Surrogate-model predictions

estimated HSE06 hybrid DFT gives the complex formed by molybdenum on the titanium site and silicon on the oxygen site in anatase (titanium dioxide) (remark: shallow levels aren't counted) a (2+/0) transition level above the valence band of 2.92 eV.
surrogate HSE06 hybrid DFT predicts that the complex formed by barium on the silicon site and a native oxygen interstitial in alpha-quartz silica (remark: shallow levels aren't counted) has a (1+/0) donor level above the valence band of 1.4 eV.
ML-estimated HSE06 hybrid DFT gives the complex formed by boron on the carbon site and gallium on the carbon site in 4H-silicon carbide [P6_3mc] a binding energy of the complex (energy cost of separating the pair) for neutral defects of 1.28 eV.
ML-r2SCAN meta-GGA predicts that interstitial chromium diffusion in corundum alumina [R-3c] (doubly positive) has a migration barrier of 3.78 eV.
surrogate HSE06 hybrid DFT predicts that the complex formed by a substitutional silver dopant and lithium at an interstitial site in diamond cubic silicon (remark: shallow levels aren't counted) has a (0/1-) acceptor level below the conduction band of 0.37 eV.
ML-estimated HSE06 hybrid DFT predicts that the complex formed by gallium on the oxygen site and a native zinc interstitial in wurtzite zinc oxide has a binding energy of the complex (energy cost of separating the pair) for neutral defects of 3.45 eV.
ML-HSE06 hybrid DFT predicts that Na on Al's site next to Te on As's site in zinc-blende AlAs [F-43m] (remark: shallow levels aren't counted) has a (0/1-) acceptor level below the conduction band of 1.65 eV.
ML-predicted HSE06 hybrid DFT gives the complex formed by silicon on the lanthanum site and hydrogen at an interstitial site in hexagonal lanthanum oxide [P-3m1] a binding energy of the complex (energy cost of separating the pair) for (Si_La–H_i)^{0} from Si_La^{1+} + H_i^{1-} of 1.08 eV.
ML-estimated HSE06 hybrid DFT gives the complex formed by scandium on the tungsten site and tantalum on the tungsten site in tungstenite (tungsten disulfide) [P6_3/mmc] a binding energy of the complex (energy cost of separating the pair) for (Sc_W–Ta_W)^{1-} from Sc_W^{1-} + Ta_W^{1-} + h⁺ of -0.17 eV.
estimated HSE06 hybrid DFT predicts that the complex formed by fluorine on the nitrogen site and iodine on the nitrogen site in wurtzite gallium nitride (remark: shallow levels aren't counted) has a (4+/2+) transition level above the valence band of 1.54 eV.
ML-estimated HSE06 hybrid DFT gives the complex formed by phosphorus on the silicon site and zinc on the silicon site in sinoite (disilicon dinitride oxide) (remark: shallow levels aren't counted) a (0/1-) acceptor level above the valence band of 1.45 eV.
surrogate r2SCAN meta-GGA predicts that interstitial niobium diffusion in bixbyite yttrium oxide [Ia-3] (doubly positive) has a migration barrier of 2.01 eV.